Estimates, from a fitted model

# ML-estimated heat conductivity [W/(m K)]; ML-estimated Debye temperature θ_D [kelvin]; ML-estimated formation enthalpy [eV/at.]
CrSnTe3 = 1.20, 181, -0.31
RbSe = 0.84, 150, -1.09
Li3Sm2C3S6 = 1.53, 309, -1.19
Sc6I7 = 1.45, 203, -1.17
MgPt(AsO4)2 = 5.3, 410, -1.53
Cs14P2(N2O)3 (P-3) = 0.66, 114, -0.72
Cu2Sn (Fm-3m) = 105, 284, -0.04
Hf0.97Y0.03O1.926 = 6.2, 474, -3.91